Zr5Zn4In (P4/mmm) by ML-DFT-r2SCAN → reflectivity for light of wavelength 550 nm 54.3 %
AgNiSe2 (P6_3/mmc) by ML-DFT-r2SCAN → reflectivity for light of wavelength 550 nm 41.4 %